Estimated by a model fitted to DFT

Crystal; Method; Remark; Interfacial work of separation [J m-2]
Ti2N(111)/Pt(001) interface; ML-estimated r2SCAN+rVV10; this method has passed no lab check, and failed one on pairs that react; 4.55
L21 Co2FeAl(110) on top of cubic CoGa(110); ML-estimated r2SCAN+rVV10; -; 4.69
hexagonal Mn5Ge3(10-10) on top of cubic CoGa(110); ML-estimated r2SCAN+rVV10; -; 2.93
P4/mmm NbIr(101) on I41/a HfGeO4(001); ML-estimated r2SCAN+rVV10; this method failed a lab check: work of separation; 2.1
P-3m1 MgCl2(0001) on P63mc BeO(0001)A; ML-estimated r2SCAN+rVV10; -; 0.28
Fd-3m MgCu2(110) on R-3m Y2C(10-14); ML-estimated r2SCAN+rVV10; -; 2.53
B2 TbMg(100) on top of cubic ScPd3(110); ML-estimated r2SCAN+rVV10; -; 3.76
R-3m CdCN2(01-12) on R-3c Cr2O3(01-12); ML-estimated r2SCAN+rVV10; -; 1.03
baddeleyite-type HfO2(001)/Au(111) interface; ML-estimated r2SCAN+rVV10; this method failed a lab check: a work of adhesion's change between two substrates; 0.83
Pmn21 Cu3PSe4(010) on I4/mcm SrS2(100); ML-estimated r2SCAN+rVV10; -; 0.88
rhombohedral RbSmO2(0001) on top of trigonal Te(10-10); ML-estimated r2SCAN+rVV10; -; 0.43
tetragonal Mo3B2(110) on top of hexagonal NbSe2(0001); ML-estimated r2SCAN+rVV10; -; 2.39
MoSi-terminated Mo3Si(001)/Hf(0001) interface; ML-estimated r2SCAN+rVV10; this method has passed no lab check, and failed one on pairs that react; 4.2
Fm-3m NbN(100) on Pm-3m BaMoO3(100); ML-estimated r2SCAN+rVV10; -; 2.14
tetragonal Mo5Si3(110) on top of cubic CuI(110); ML-estimated r2SCAN+rVV10; this method failed a lab check: work of separation; 1.54
Heusler Co2FeSi(111) on top of tetragonal CdSiAs2(110); ML-estimated r2SCAN+rVV10; this method failed a lab check: work of separation; 2.92